compound  space group  system  functional  remark  result
cubic LiYGe  F-43m  -  ML-r²SCAN  -  orientation-averaged linear expansion coefficient α(300 K) 12.5 10⁻⁶/K
amorphous Si48Co39B13  -  -  ML-r²SCAN  a learned potential made the glass  formation energy -0.11 eV/atom
tetragonal Ca20Mg3Cu2O25  P-4m2  -  ML-r2SCAN+rVV10  -  effective mass (holes) 5.8 m₀
hexagonal CoNb3S6  P6322  -  ML-r²SCAN  -  orientation-averaged linear expansion coefficient α(300 K) 9.7 10⁻⁶/K
SiO2(101) (P43212)/chalcopyrite CaGeN2(100) interface  -  -  ML-r2SCAN+rVV10 with HSE06 band edges  -  hole barrier from SiO2 into CaGeN2 -2.66 eV
V3Pt/GaP(100) metal-semiconductor junction  -  -  ML-r²SCAN  -  interfacial energy 0.69 J/m2
BaCaPt2O6  P21/m  -  ML-r²SCAN  -  bulk elastic modulus 91 GPa
NiGe  Cmcm  (010) surface  ML-r²SCAN  -  work function 4.76 eV
Al3Si  P-4m2  neutral Al vacancy, Al-rich  ML-r²SCAN  -  formation energy E_f 0.40 eV
IrMn3Ge2  Pmmm  (112) surface  ML-r²SCAN  -  work function 4.45 eV
Ca2Pt4AgPd3  P-4m2  -  ML-r²SCAN  -  E_f -0.50 eV/atom
TlRhGeSeS3  P21/m  -  ML-r2SCAN+rVV10  -  effective mass (holes) 1.03 m₀
monoclinic LiTaAgTe2Cl4O2  C2/m  -  ML-r2SCAN+rVV10  without LO-TO splitting  ω_max(Γ) 881 cm⁻¹
tetragonal LiMn  I41/amd  (110)-oriented surface  ML-r²SCAN  -  work function 3.25 eV
YNiGa4  Cmcm  (100) surface  ML-r²SCAN  -  E_surf 1.19 J/m2
C22H10O4  Cmcm  -  ML-r2SCAN+rVV10  -  E_f -0.09 eV/atom
cubic Nb3Pt(111) deposited on cubic CaS(100)  -  -  ML-r2SCAN+rVV10 with HSE06 band edges  this method failed a lab check  n-type SBH 0.57 eV
BaZn2GeSeS3  P1  -  ML-r2SCAN and r2SCAN+rVV10  -  static dielectric constant κ 12.6
amorphous Sb92Sr8 oxide  -  -  an ML model of a learned potential  -  mass density ρm 4.41 g cm⁻³
monoclinic sodium nickel phosphate (NaNiPO4)  Cc  -  ML-HSE06  -  predicted band gap 4.96 eV
tetragonal LiMnAs  P4/nmm  -  ML-r2SCAN+rVV10  without LO-TO splitting  ω_max(Γ) 345 cm⁻¹
amorphous Zn0.58Se0.25P0.17  -  -  ML-r²SCAN  a learned potential made the glass  static relative permittivity εr 15.0
hexagonal C(0001) deposited on B2 TbMg(100)  -  -  ML-r2SCAN+rVV10  this method failed a lab check  separation work 1.45 J/m2
tetragonal Pd21B8  I41/a  neutral B vacancy defect (Vac_B), boron chemical potential at its upper limit  ML-r²SCAN  -  formation energy E_f 0.98 eV